Machine-learning estimates for materials that may not exist (not first-principles results).

Crystal  Symmetry  System  Theory  Remark  Result
Ag2Se2TeZr  Cmc2_1  -  ML-HSE06+D3  -  predicted electronic band gap 1.58 eV
TaMnIrGa  F-43m  -  ML-r²SCAN  -  static dielectric constant κ 53.7
MgInAlS4  P4122  -  ML-r2SCAN+rVV10  -  average electron effective mass 0.32 m_0
Co4Sc2TiW(01-15) surface  R-3m  -  ML-DFT-LDA  -  work function 3.92 eV
AuInTe2  P-4m2  -  ML-r²SCAN  -  rigidity modulus 15.0 GPa
Bi(0001) deposited on Mo-terminated MoC(0001)  -  -  ML-r2SCAN+rVV10  this method failed a lab check  interfacial cleavage energy 1.53 J/m^2
CoI2 (cobalt diiodide)  P-3m1  -  ML-r2SCAN+rVV10  -  formation energy per atom -0.30 eV atom⁻¹
melt-quenched amorphous HfSrOx (Hf:Sr = 94:6)  -  -  ML-r2SCAN+rVV10  a learned potential made the glass  mass density (ρ) 9.19 g cm⁻³
CaMgS8Sc4  R3m  -  ML-HSE  -  electronic part of the relative permittivity (εel) 5.15
F16NaNb8O16Rb7  P1  -  ML-r2SCANh  -  electronic part of the relative permittivity (εel) 2.95
a-Ge0.93Ti0.07O1.063N0.624  -  -  ML-r²SCAN  a learned potential made the glass  formation energy -1.52 eV atom⁻¹
Nb6Fe9Cu3B5Mo  P-62m  (10-12) surface  ML-BEEF-vdW, on RPBE's structures  -  energy of adsorption Ead of hydrogen at the BEEF-vdW level -0.81 eV
Ta3W  Fm-3m  -  ML-PBEsol+SOC  -  electron-phonon resistivity at 300 K 9.4 μΩ cm
CdMgSSe  R3m  at 300 kelvin  ML-r2SCAN+rVV10  -  isotopically pure lattice thermal conductivity 9.4 W/m-K
Ba2MgWO6 (barium magnesium tungstate)  Fm-3m  -  ML-r²SCAN  -  mh* 2.27 m_0
BBiNi  Pnma  -  ML-r²SCAN  -  electron-phonon resistivity at 300 K 28.0 μΩ cm
a-SiO2/a-HfO2 heterostructure with a ternary oxide interlayer of 75 cation% Yb and 25 cation% Ga  -  -  ML-r²SCAN  a learned potential made the glass; this method failed a lab check; the HfO2 is largely crystalline  shift in threshold voltage -0.182 V
amorphous Ga94Ge6 oxide  -  -  ML-r2SCAN+rVV10  a learned potential made the glass  modulus of elasticity in tension 115 GPa
Ge4Se9  Pca21  Cl on Se's site  ML-HSE  further charges may be stable  acceptor ionization energy (0/−) 1.29 eV
a-Si0.82Y0.18O1.077N0.555  -  -  ML-HSE  a learned potential made the glass  predicted gap with tail states 4.56 eV
P5Sc  P2_1/m  S on the P site, Δμ at the growth limit of lowest defect ΔHf  ML-r2SCAN+rVV10 with HSE06 band edges  further charges may be stable  defect formation energy at mid-gap 0.96 eV
CaTiO3 (calcium titanium oxide)  R3c  Ca self-interstitial, Δμ at the growth limit of lowest defect ΔHf  ML-r2SCAN with HSE06 band edges  further charges may be stable  defect formation energy at mid-gap 1.57 eV
Ti6WIn5  C2/m  -  ML-r²SCAN  -  plasma energy 1.82 eV
AlO3Rh(20-21) surface  P6_3/mmc  -  ML-r²SCAN  -  surface energy σ 2.22 J/m^2
P63/mmc MoS2(0001) on P63mc CdS(11-20)  -  -  ML-r2SCAN+rVV10 with HSE06 band edges  -  VBO (MoS2 relative to CdS) 0.80 eV
Ag5InSn  P4/mmm  -  ML-r2SCAN, quasi-harmonic to first order  -  r2SCAN-calculated average linear thermal expansivity at T = 300 K 21.3 ppm/K
K2MgSiTe4  I-42m  -  ML-r2SCAN+rVV10  -  average electron effective mass 0.39 m_0
In0.5Al0.5P/Si0.9375Ge0.0625 heterojunction, (001) orientation, at the in-plane lattice constant of GaAs0.75Sb0.25  -  -  ML-HSE06+SOC  this method failed a lab check  VBO (In0.5Al0.5P relative to Si0.9375Ge0.0625) -0.65 eV
Si/Zn0.9375Cd0.0625Se heterojunction, (001) orientation, at the in-plane lattice constant of Ge  -  -  ML-HSE06+SOC  this method failed a lab check  CBO (Zn0.9375Cd0.0625Se relative to Si) 0.59 eV
Zr2Rh–β-Ga2O3(010) interface  -  -  ML-r²SCAN  -  interfacial energy -2.66 J/m^2
Pa-3 PdAs2(100)/P6_3/mmc CuScO2(11-20)  -  -  ML-r2SCAN+rVV10 with HSE06 band edges  this method failed a lab check  n-type SBH 2.36 eV
a-(Bi2O3)0.383(ZnO)0.438(P2O5)0.18  -  -  ML-r2SCAN with HSE06's shift  a learned potential made the glass; this method failed a lab check  predicted Tauc gap 3.70 eV